Neural-network predictions for real and hypothetical materials (not simulated directly):

Within ML-r2SCAN, AlPbPt4 (Amm2, No. 38) is found to have an estimated band gap of 0.00 eV.
BaLaSc2 (Pnma) was studied in ML-r2SCAN, where its estimated band gap equals 0.00 eV.
Within ML-r2SCAN, BeRh3V2 (P4/mmm, No. 123) is found to have an estimated band gap of 0.00 eV.
Within ML-r2SCAN+rVV10, H8O14Si12Sr2 (P1, No. 1) is found to have an estimated band gap of 3.53 eV.
Fe4Ge4In2Mn (C2, No. 5) was studied in ML-r2SCAN, where its estimated band gap equals 0.00 eV.
BaO6Re2 (P4mm, No. 99) was studied in ML-r2SCAN, where its estimated band gap equals 0.00 eV.
Within ML-r2SCANh, Bi2F16Na4RaV2 (P-1, No. 2) is found to have an estimated band gap of 2.40 eV.
Within ML-r2SCANh, Ge5Mg12O24Te (P1, No. 1) is found to have an estimated band gap of 4.02 eV.
Within ML-r2SCAN+rVV10, Cs2K2CdSb2 (R-3m) is found to have an estimated band gap of 1.07 eV.
Ba35Cu36 (Pmm2) was studied in ML-r2SCAN, where its estimated band gap equals 0.00 eV.
Within ML-r2SCAN, Li4Mg2Cu2Sn2Se7 (Amm2) is found to have an estimated band gap of 0.85 eV.
AlPaSiO6 (P-31c) was studied in ML-r2SCAN, where its estimated band gap equals 3.03 eV.
Au3In8SnY10 (Pbam, No. 55) was studied in ML-r2SCAN, where its estimated band gap equals 0.00 eV.
Sr3CSi2 (Pnma) was studied in ML-r2SCAN, where its estimated band gap equals 0.00 eV.
Within ML-r2SCAN+rVV10, La4ON2 (I4/mmm) is found to have an estimated band gap of 0.00 eV.
TiAu2Zn2 (Cmcm) was studied in ML-r2SCAN, where its estimated band gap equals 0.00 eV.
BiCoRhS4 (Immm, No. 71) was studied in ML-r2SCAN, where its estimated band gap equals 0.00 eV.
NiAgSe2 (P63/mmc) was studied in ML-r2SCAN, where its estimated band gap equals 0.00 eV.
Within ML-r2SCAN+D4, BaCl12Mo2N2Th (P-1, No. 2) is found to have an estimated band gap of 2.07 eV.
Within ML-r2SCAN, Na3InZrSiO4(PO4)2 (Cc) is found to have an estimated band gap of 4.65 eV.
Au5InSr (I-4m2, No. 119) was studied in ML-r2SCAN, where its estimated band gap equals 0.00 eV.
Ba2Se2Ta (P3m1, No. 156) was studied in ML-r2SCAN+rVV10, where its estimated band gap equals 0.00 eV.
Within ML-r2SCAN, PRuY (Pnma, No. 62) is found to have an estimated band gap of 0.00 eV.
Within ML-r2SCAN, CdHg2MgS4 (I-42m, No. 121) is found to have an estimated band gap of 1.17 eV.